# Surrogate-model predictions for possibly hypothetical materials

formula & symmetry & case & functional & remark & result \\
\hline
ZrMnHf & Pm, #6 & - & ML-r²SCAN & - & predicted band gap E$_g$ 0.00 eV \\
CuAl(001) on top of MnPt(110), fit 3 & - & - & ML-r2SCAN+rVV10 & this method failed a lab check & W$_{sep}$ 3.46 J/m2 \\
Ni$_3$Sn$_4$ deposited on 4H-SiC(0001) & - & - & ML-r2SCAN with HSE06 band edges & this method failed a lab check & electron Schottky barrier 1.41 eV \\
K2Er2Ga2SeO10 & P21/c & (010) surface & ML-r²SCAN & - & E$_{surf}$ 0.76 J/m2 \\
Mo(110) bonded to Mg$_2$SiO$_4$(100) & - & - & ML-r2SCAN+rVV10 with HSE06 band edges & - & electron Schottky barrier 2.77 eV \\
C$_8$H$_{18}$N$_2$O$_4$ & C2/m, #12 & - & ML-HSE06 & - & predicted band gap E$_g$ 6.69 eV \\
Si(110) on top of tetragonal YSi$_2$(001), fit 3 & - & - & ML-r2SCAN+rVV10 & this method failed a lab check & W$_{sep}$ 2.14 J/m2 \\
1L SnS supported on Mg(10-10) & - & - & ML-r2SCAN+rVV10 & - & unrelaxed work of separation W$_{sep}$ 0.66 J/m2 \\